Machine-learning estimates, not calculations

According to ML-estimated HSE06, a nearest-neighbor pair of a strontium atom occupying a hafnium site and boron at a hafnium site in HfO2 in Pca21 (remark: shallow levels aren't counted) has a transition level above valence band (-3/-5) of 5.88 eV.